Calculated results with some random noise added

sapphire (aluminium oxide), N_O–Cl_O center
functional: approximate HSE06
remark: Cl_O–N_O(+4) may not be converged; the host may rearrange around Cl_O–N_O(+4)
(2+/4+) defect level above the top of the valence band: 0.96 eV

monoclinic hafnium dioxide, Sr_Hf–Sn_Hf center
functional: approximate HSE06
remark: the host may rearrange around Sn_Hf–Sr_Hf(+1); a lower state of Sn_Hf–Sr_Hf(+1) may be missing; the host may rearrange around Sn_Hf–Sr_Hf(0)
(0/+) defect level above the top of the valence band: 0.56 eV